Wherever a method is named below, the value is a machine-learned estimate of what it would give, not a calculation or measurement. Some random noise has been added.

Property: binding energy (energy released when two neutral defects form a neutral pair); system: a single Bi atom replacing Ge paired with one Sc atom in place of a host Ge atom at nearest-neighbour distance in SiGe; ML-estimated HSE06 value: about 1.2 eV.
Here the interstitial binding energy (relative to the existing neutral cluster and a distant neutral interstitial, positive if bound) for an interstitial Mn atom trapped by the vacancy-centred SeV cluster in Si (Fd-3m) is given by ML-estimated HSE06 as 3.4 eV.
If ML-estimated HSE06 is used for a cluster of two B and one Sn substituted next to a vacancy in germanium, the resulting total binding energy (neutral cluster relative to all its separate neutral parts, positive if bound) is about 0.9 eV.
System: an extra B atom between lattice sites added to the N4V cluster in Si (Fd-3m); functional: ML-estimated HSE06; attachment energy (one extra neutral interstitial joining a neutral cluster, positive if bound): about 3.2 eV.
If you need the trapping energy (energy released when the neutral cluster binds one more neutral interstitial) for a vacancy with four C on neighbouring lattice sites in germanium after capturing a single Ru interstitial, ML-estimated HSE06 gives 2.7 eV.
Q: What is the ML-estimated HSE06 trap binding energy (last interstitial only, all species neutral, positive if trapped) for Ge containing a single Ni interstitial attached to a dopant-vacancy complex of composition Sn3V? A: 2.1 eV.
For a system consisting of Ge with W at a site normally held by Ge sitting right next to one Co atom in place of a host Ge atom (remark: all defects neutral), the ML-estimated HSE06 defect-defect binding energy is 1.1 eV.
